| Compound | Space group | Theory | B0 [GPa] |
|---|---|---|---|
| Cu7Ga8Ru3ScSi3 | P4/mmm | ML-r2SCAN | 148 |
| Hf2NiO6 | P2/c | ML-r2SCAN+U | 211 |